Surrogate-model predictions

## P4/mmm MnAl(001) on Fm-3m Al(100)
ML-predicted r2SCAN+rVV10 results
interfacial work of separation: 4.3 J/m2

## hexagonal titanium(0001)/titanium dioxide (101) (I41/amd) junction
ML-predicted r2SCAN+rVV10 results
remark: this method failed a lab check: work of separation
interfacial work of separation: 3.3 J/m2

## Cu3Au(111)/aluminum fluoride (11−20)
ML-predicted r2SCAN+rVV10 results
remark: this method failed a lab check: a work of adhesion's change between two substrates
interfacial work of separation: 0.3 J/m2

## P-421c Pd4S(100) on P63mc GaN(11-20)
ML-predicted r2SCAN+rVV10 results
remark: this method failed a lab check: work of separation
interfacial work of separation: 2.4 J/m2

## cubic platinum(110)/orthorhombic neodymium gallate (001) junction
ML-predicted r2SCAN+rVV10 results
remark: this method failed a lab check: work of separation
interfacial work of separation: 2.1 J/m2

## cubic V3Sb(100)/trigonal ThCu2P2(0001) junction
ML-predicted r2SCAN+rVV10 results
remark: this method failed a lab check: work of separation
interfacial work of separation: 2.5 J/m2

## P4/nmm SmSF(001) on P42/nmc ZrO2(001)
ML-predicted r2SCAN+rVV10 results
interfacial work of separation: 0.9 J/m2

## hexagonal Hf5Si3(10-10)/orthorhombic ruthenium diarsenide (010) junction
ML-predicted r2SCAN+rVV10 results
remark: this method failed a lab check: work of separation
interfacial work of separation: 3.1 J/m2

## cubic lead telluride (100)/cubic sodium chloride (100) junction
ML-predicted r2SCAN+rVV10 results
interfacial work of separation: 0.2 J/m2

## tetragonal TaNi2(112)/tetragonal iron(II) fluoride (001) junction
ML-predicted r2SCAN+rVV10 results
remark: this method failed a lab check: work of separation
interfacial work of separation: 2.9 J/m2

## hexagonal samarium(0001)/tetragonal diplatinum silicide (101) junction
ML-predicted r2SCAN+rVV10 results
interfacial work of separation: 3.6 J/m2

## cubic niobium(100)/tetragonal thulium oxyiodide (001) junction
ML-predicted r2SCAN+rVV10 results
remark: this method failed a lab check: work of separation
interfacial work of separation: 0.9 J/m2

## hexagonal magnesium(0001)/cubic PdGa(110) junction
ML-predicted r2SCAN+rVV10 results
interfacial work of separation: 2.4 J/m2

## iridium(001)/Al-terminated Ta2AlC(0001)
ML-predicted r2SCAN+rVV10 results
remark: this method has passed no lab check, and failed one on pairs that react
interfacial work of separation: 5.9 J/m2

## rhombohedral nickel(II) sulfide (11-20)/cubic LaRh2(111) junction
ML-predicted r2SCAN+rVV10 results
interfacial work of separation: 2.5 J/m2

## P-3m1 PdTe2(0001) on P-62m CaAgP(10-10)
ML-predicted r2SCAN+rVV10 results
remark: this method failed a lab check: work of separation
interfacial work of separation: 1.3 J/m2

## monoclinic tantalum triselenide (10-1)/rhombohedral Pt3Te4(0001) junction
ML-predicted r2SCAN+rVV10 results
interfacial work of separation: 0.3 J/m2

## Pm-3m FeCo(110) on Fd-3m ZnAl2S4(110)
ML-predicted r2SCAN+rVV10 results
remark: this method failed a lab check: work of separation
interfacial work of separation: 1.5 J/m2

## tetragonal NbRu(101)/tetragonal Mo3B2(201) junction
ML-predicted r2SCAN+rVV10 results
interfacial work of separation: 5.1 J/m2

## Fm-3m ZrC(100) on P63/mmc Pt2Si3(0001)
ML-predicted r2SCAN+rVV10 results
interfacial work of separation: 2.8 J/m2

## P6/mmm Li3N(10-10) on Cmc21 HfGeTe4(010)
ML-predicted r2SCAN+rVV10 results
interfacial work of separation: 0.4 J/m2

## Fm-3m VH2(111) on I4/mcm Ta2Si(211)
ML-predicted r2SCAN+rVV10 results
interfacial work of separation: 3.2 J/m2

## trigonal CaMg2As2(0001)/rhombohedral RbNdSe2(0001) junction
ML-predicted r2SCAN+rVV10 results
interfacial work of separation: 0.3 J/m2

## cubic FeNi3(100)/monoclinic titanium trisulfide (001) junction
ML-predicted r2SCAN+rVV10 results
remark: this method failed a lab check: work of separation
interfacial work of separation: 2.5 J/m2